Estimates, from a fitted model

# ML-estimated bandgap [electronvolts]; ML-estimated rigidity modulus [GPa]
Cr₀.₁Mo₀.₉O₃: 2.62 35
V3OsO7: 0.72 72
YBa₂InTe₄.₈Se₀.₂ (Cmc2₁): 1.39 17
MoO₂Cl₂ (Pnma): 2.87 11
LaHf₀.₂Cd₂.₈P₃: 0.73 33
VInAg₂S₇: 1.43 14
As₃O₉TlZn: 4.02 29
K₀.₉₂Cs₀.₀₈ErSe₂: 3.15 25
GeAgO3: 2.36 25
KEuSnS₄: 1.51 13
Mg(AlF₄)F: 11.92 57
As₂HgSiS₄: 2.20 11
H₆AuBr₃OF₄: 2.22 5.6
Pr₂Te₀.₉₄S₀.₀₆O₂: 2.55 38
PdCd₇O₈: 1.90 41
Ca7Br2O12: 4.02 40